{"compound": "Hf–Si–Zr–O glass (26.3 at.% Hf, 3.7 at.% Si, 3.3 at.% Zr and 66.7 at.% O)", "method": "ML-r²SCAN", "remark": "a learned potential made the glass", "static relative permittivity": 17.5}
{"compound": "hexagonal LiTaO2", "space_group": "P63/mmc, no. 194", "system": "substitutional fluorine impurity at the oxygen site (F_O)", "method": "ML-r²SCAN with HSE06 band edges", "remark": "further charges may be stable", "transition level ε(+1/0) measured from the VBM [eV]": 1.44}
{"compound": "NiSi2 on InGaP2(110)", "method": "ML-r²SCAN", "γ_int [J m-2]": 0.84}
{"compound": "hexagonal Ca2Ag6Ga3", "space_group": "P-62m, no. 189", "method": "ML-r²SCAN", "shear modulus of elasticity [GPa]": 17.5}
{"compound": "triclinic CaMn(SbO4)2", "space_group": "P-1, no. 2", "method": "ML-r²SCAN+U", "conduction-band effective mass [m_0]": 3.6}
{"compound": "amorphous Al0.5Zr0.5N1.17 on monolayer WSe2", "method": "ML-r²SCAN with hybrid band edges", "remark": "a learned potential made the glass; this method failed a lab check", "CBO (barrier for electrons) [eV]": 0.56}
{"compound": "YPt2(111) [Fd-3m]/AgScO2(0001) [R-3m] interface", "method": "ML-r²SCAN+rVV10", "remark": "this method failed a lab check", "work of interfacial separation [J m-2]": 3.52}
{"compound": "cubic LiGa2Sn(100) surface", "space_group": "Fm-3m, no. 225", "method": "ML-RPBE", "adsorption energy of atomic oxygen at the GGA-RPBE level [eV]": -0.27}
{"compound": "triclinic La(NH3)Cl3(01-1) surface", "space_group": "P-1, no. 2", "method": "ML-r²SCAN", "valence band maximum below the vacuum level [eV]": 7.63}
{"compound": "β-In0.25Al0.75GaO3/β-Ga1.25Al0.75O3 heterojunction, pseudomorphic on β-Al0.25Ga1.75O3(010)", "method": "an ML model of a dielectric-dependent hybrid with spin–orbit coupling", "remark": "this method failed a lab check", "valence-band edge of the first layer above that of the second layer [eV]": 0.00}
{"compound": "rhombohedral Mg3ScAlO6", "space_group": "R3m, no. 160", "method": "ML-r²SCAN", "ε(0)": 9.3}
{"compound": "tetragonal Mo5As4", "space_group": "I4/mmm, no. 139", "method": "ML-r²SCAN", "estimated E_gap [eV]": 0.00}